Estimated by a model fitted to DFT

formula & symmetry & system & theory & binding energy (positive if they attract) (Al_Hf(0) + Sr_Hf(0) → Al_Hf–Sr_Hf(0)) [eV] \\
\hline
polar orthorhombic HfO$_{2}$ & Pca2$_{1}$ & Sr-Al pair (SrHf–AlHf) & ML-estimated HSE06 & 1.45 \\